Estimated by a model fitted to DFT

monoclinic AlGa₃N₄ (010) [wurtzite (11-20)] covered by trigonal Rb₂PtC₂ (101̄0) / ML-predicted r²SCAN+rVV10 / interfacial work of separation 0.5 J m-2
Pm-3n Mo3Si(100) on Cmcm Zr3AlN(021) / ML-predicted r²SCAN+rVV10 / interfacial work of separation 4 J m-2
monoclinic MnPS₃ (001) covered by NaCl-type TbTe (100) / ML-predicted r²SCAN+rVV10 (remark: this method failed a lab check: work of separation) / interfacial work of separation 0.7 J m-2
P63/mmc C(0001) on R-3c Zr3O(0001) / ML-predicted r²SCAN+rVV10 / interfacial work of separation 1.5 J m-2